Estimates from a network trained on simulations for real and hypothetical materials (not simulated directly)

According to ML-r²SCAN, LaPd₄As₂ (space group #136) has an electrical resistivity at 300 K of 57 μΩ·cm. According to ML-r²SCAN, Sc₃MoN₄ (space group #215) has an electrical resistivity at 300 K of 67 μΩ·cm. At the ML-r²SCAN level, ordered Mg₀.₃₇₅Zn₀.₆₂₅ (space group #65) shows an electrical resistivity at 300 K of 7 μΩ·cm. According to ML-GGA-PBEsol, Tl2AsS (space group P4/mmm) has an electrical resistivity at 300 K of 26 μΩ·cm.